Surrogate-model predictions for possibly hypothetical materials (not simulated directly)

ML-r2SCAN predicts that La5Ni6Mo5Pt4 (R-3m) has a C33 of 215 GPa.